Estimated by a model fitted to DFT

Task: estimate the estimated r²SCAN+rVV10 result for orthorhombic Cu2SnTe3 (121) grown on C15 NdPt2 (111).
Answer: work of separation 2.35 J/m^2

Task: estimate the estimated r²SCAN+rVV10 result for F-43m ZnSe(111)B on Fm-3m PbTe(111).
Answer: work of separation 0.66 J/m^2

Task: estimate the estimated r²SCAN+rVV10 result for Fm-3m BaO(100) on Pnnm InS(100).
Answer: work of separation 0.38 J/m^2

Task: estimate the estimated r²SCAN+rVV10 result for tetragonal Ir3Si (001) grown on hexagonal ScB2 (11-20).
Answer: work of separation 5.27 J/m^2

Q: What does estimated r²SCAN+rVV10 give for bcc Na (111) grown on hexagonal V2AlC (0001)?
A: The work of separation is 1.48 J/m^2.

Task: estimate the estimated r²SCAN+rVV10 result for hexagonal LaZn5 (10-10) grown on β-Mo2N (001).
Answer: work of separation 2.49 J/m^2

Task: estimate the estimated r²SCAN+rVV10 result for rhombohedral RbTmS2 (0001) grown on hexagonal ScAl3C3 (0001).
Answer: work of separation 0.44 J/m^2

Q: What does estimated r²SCAN+rVV10 give for tetragonal MoSi2 (001) grown on zircon-type HfSiO4 (110) (remark: this method failed a lab check: work of separation)?
A: The work of separation is 1.08 J/m^2.

Q: What does estimated r²SCAN+rVV10 give for cubic ZrRu (110) grown on TiO2 (112) (I41/amd) (remark: this method failed a lab check: work of separation)?
A: The work of separation is 2.01 J/m^2.

Task: estimate the estimated r²SCAN+rVV10 result for tetragonal Hf3Te2 (001) grown on fluorite-type NiSi2 (110).
Answer: work of separation 0.46 J/m^2

Q: What does estimated r²SCAN+rVV10 give for orthorhombic PdSe2 (001) grown on tetragonal MgSiAs2 (001)?
A: The work of separation is 0.58 J/m^2.

Task: estimate the estimated r²SCAN+rVV10 result for trigonal SrMg2As2 (0001) grown on tetragonal MgF2 (100).
Answer: work of separation 0.53 J/m^2

Task: estimate the estimated r²SCAN+rVV10 result for trigonal CaZn2As2 (10-11) grown on M'-GdTaO4 (010).
Answer: work of separation 0.63 J/m^2

Q: What does estimated r²SCAN+rVV10 give for fcc Rh (100) grown on cubic Lu2O3 (100) (remark: this method failed a lab check: work of separation)?
A: The work of separation is 1.59 J/m^2.

Task: estimate the estimated r²SCAN+rVV10 result for bcc V (100) grown on hexagonal YCuO2 (10-10) (remark: this method failed a lab check: work of separation).
Answer: work of separation 2.03 J/m^2

Task: estimate the estimated r²SCAN+rVV10 result for fcc Ni (100) grown on cubic NaCl (100) (remark: this method failed a lab check: work of separation).
Answer: work of separation 0.51 J/m^2